S2Sc2Te (No. 160) by ML-r2SCAN meta-GGA -> electronic permittivity by r2SCAN 8.6
O13SrZr6 (No. 144) by ML-r2SCAN meta-GGA -> hole mass 5.7 m_e
two-layer Cu2WSe4 by ML-r2SCAN+rVV10 (remark: this method failed a lab check) -> work of separation 0.308 J/m²
CoVZn2 (No. 123) by ML-r2SCAN meta-GGA -> shear modulus 70 GPa
a-Co34As7Te59 (at.%) by ML-r2SCAN with HSE06's shift (remark: a learned potential made the glass; this method failed a lab check) -> estimated Tauc gap 1.31 eV
interface of NaxAg1−xNbO3 (x = 0.5) with CaSnO3 (substrate: Ba0.5Sr0.5TiO3(001)) by an ML model of a dielectric-dependent hybrid + spin-orbit coupling (remark: this method failed a lab check) -> hole barrier from the first layer into the second 1.41 eV
GaSb2Sc6 (No. 189), (20-21)-oriented surface by ML-r2SCAN meta-GGA -> work function 3.47 eV
1L-SnS2 contacted by Pb(100) by ML-r2SCAN+rVV10 with HSE06 band edges (remark: this method failed a lab check) -> electron barrier 0.18 eV
a-HfO2 covered by largely disordered Zn3Zr, with 7 interfacial O atoms per nm² by ML-r2SCAN meta-GGA (remark: a learned potential made the glass) -> unrelaxed work of separation 3.88 J/m²
TaAs2(10-1) grown on Bi2GeO5(110) by ML-r2SCAN+rVV10 (remark: this method failed a lab check) -> work of separation 0.63 J/m²
Mg7Zn3In2Cu4Ni2 (Pnma) by ML-r2SCAN meta-GGA -> plasma frequency 4.72 eV
Co on AlGaN2(0001) by ML-r2SCAN meta-GGA -> interface energy 2.74 J/m²
interface of AlSb with GaAs (substrate: InP(001)) by ML-HSE06 + spin-orbit coupling (remark: this method failed a lab check) -> hole barrier from the first layer into the second 0.25 eV
LaMnO6Sb (No. 82), temperature: 300 by ML-r2SCAN meta-GGA -> mean lattice thermal conductivity with one isotope of each element at 300 K by the Boltzmann equation in r2SCAN 7.7 W/(m K)
MgO20Sn15Ti2 (No. 2) by ML-r2SCAN+U+rVV10 -> estimated band gap 1.51 eV
Bi7O18Ta3 (No. 1), Se at an interstitial site (Se_i) by an ML model of the study of a defect (r2SCAN, against HSE06's band edges) (remark: further charges may be stable) -> defect's formation energy in mid-gap, under the growth that favours it 2.42 eV